Compound, Symmetry, Case, Method, Valence band maximum below the vacuum level [eV]
rhombohedral Ba3Sb2O8(01-11) surface, "R-3m, rhombohedral", from the bulk band edges, ML-hybrid DFT (HSE06), 7.0
P3I35N2, I-4m2, "(310) surface, from the bulk band edges", ML-hybrid DFT (HSE06), 6.3